# Predictions of a model fitted to DFT for possibly hypothetical materials

[ML-r2SCAN+rVV10 with HSE06 band edges] Sr3P4 (Fdd2), As incorporated on the P sublattice (As_P), under the most favorable growth conditions for the defect (remark: further charges may be stable): formation energy (charge +1, Fermi level at VBM) = 0.1 eV
[ML-r2SCAN shifted to the HSE06 gap] PbBa2(PO4)2 (P2_1/c): absorption threshold for vertical transitions at α = 10 μm⁻¹ = 6.1 eV
[ML-r2SCAN+rVV10] film of Bi2O2S(011) on BaMg2Bi2(0001): shortest distance across the interface = 2.0 Å
[ML-DFT (r2SCAN)] LiOsO4 (I4_1/a): magnetic transition temperature (MFA) = 86 K